Formula; Theory; Unrelaxed W_sep [J m⁻²]
ML BiOCl contacted by Al(110); ML-r²SCAN+rVV10; 0.34
ML MoSi2N4 contacted by Td-WTe2; ML-r²SCAN+rVV10; 0.26
ML BiOCl contacted by Pb(110); ML-r²SCAN+rVV10; 0.28
ML SnS2 contacted by Pt(111); ML-r²SCAN+rVV10; 1.68
ML GaSe contacted by W(100); ML-r²SCAN+rVV10; 4.58
ML Bi2Te3 contacted by Pt(111); ML-r²SCAN+rVV10; 1.65
ML HfS2 contacted by Au(111); ML-r²SCAN+rVV10; 0.53
ML PtS2 contacted by NbC(100); ML-r²SCAN+rVV10; 1.12
ML PtSe2 contacted by Ag(111); ML-r²SCAN+rVV10; 0.90
monolayer MoTe2 on Bi(0001); ML-r²SCAN+rVV10; 0.30
monolayer Bi2Se3 on TiTe2; ML-r²SCAN+rVV10; 0.25
ML WS2 contacted by NbC(100); ML-r²SCAN+rVV10; 0.61
monolayer PtTe2 on Mg(10-10); ML-r²SCAN+rVV10; 0.76
ML GaTe contacted by Ag(111); ML-r²SCAN+rVV10; 0.62
ML GaS contacted by TiSe2; ML-r²SCAN+rVV10; 0.25
ML Sb2Te3 contacted by AuAl2(111); ML-r²SCAN+rVV10; 0.79
ML ZrS3 contacted by Au(110); ML-r²SCAN+rVV10; 0.71
ML MoSi2N4 contacted by As(0001); ML-r²SCAN+rVV10; 0.26
ML PdS2 contacted by PtTe; ML-r²SCAN+rVV10; 0.32
ML BiOBr contacted by TaN(110); ML-r²SCAN+rVV10; 1.57
ML GeSe contacted by PdBi2; ML-r²SCAN+rVV10; 0.45
monolayer MoTe2 on Ga(010); ML-r²SCAN+rVV10; 0.64
ML PtS2 contacted by Co(0001); ML-r²SCAN+rVV10; 1.61
ML GaTe contacted by VN(100); ML-r²SCAN+rVV10; 0.40